# Properties predicted by machine learning for real and hypothetical materials

Formula & Space group & Case & Functional & Ionization potential [eV] \\
\hline
RbBiGeS4 & P21/c & (111) surface, from the bulk band edges & ML-HSE06 & 6.02 \\
Cd$_7$InP$_{16}$ & P1 & (120) surface, from the bulk band edges & ML-HSE06 & 5.24 \\